Surrogate-model predictions

[estimated r2SCAN+rVV10] P6/mmm HfB2(0001) on F-43m AgI(100) (remark: this method failed a lab check: work of separation): work of separation W_sep = 2.18 J/m^2
[estimated r2SCAN+rVV10] cubic TiC (100) deposited on tetragonal Y2Ge2O7 (001) (remark: this method failed a lab check: work of separation): work of separation W_sep = 1.14 J/m^2
[estimated r2SCAN+rVV10] cubic SrMnO3 (110) deposited on cubic Cu3NbSe4 (110): work of separation W_sep = 0.93 J/m^2
[estimated r2SCAN+rVV10] tetragonal MnIr (110) deposited on cubic CaSe (100) (remark: this method failed a lab check: work of separation): work of separation W_sep = 1.35 J/m^2
[estimated r2SCAN+rVV10] hexagonal Zr5Al3C (10-10) deposited on cubic ZrOS (110) (remark: this method failed a lab check: work of separation): work of separation W_sep = 2.12 J/m^2
[estimated r2SCAN+rVV10] orthorhombic Ta3N5 (001) deposited on rhombohedral InF3 (01-12): work of separation W_sep = 1.14 J/m^2
[estimated r2SCAN+rVV10] Fd-3m YPt2(111) on P6222 NbSi2(0001): work of separation W_sep = 3.85 J/m^2
[estimated r2SCAN+rVV10] cubic AcH2 (111) deposited on hexagonal Mg (0001): work of separation W_sep = 1.09 J/m^2
[estimated r2SCAN+rVV10] TaN (11-20) [P-62m] deposited on hexagonal InN (11-20) (remark: this method failed a lab check: work of separation): work of separation W_sep = 1.01 J/m^2
[estimated r2SCAN+rVV10] K (110) on CoSi (001) (remark: this method has passed no lab check, and failed one on pairs that react): work of separation W_sep = 1.27 J/m^2
[estimated r2SCAN+rVV10] orthorhombic Ag3Sn (100) deposited on tetragonal Ba2CaWO6 (101) (remark: this method failed a lab check: work of separation): work of separation W_sep = 0.85 J/m^2
[estimated r2SCAN+rVV10] Pm-3m SmRh(111) on P42/mnm MoO2(101): work of separation W_sep = 3.41 J/m^2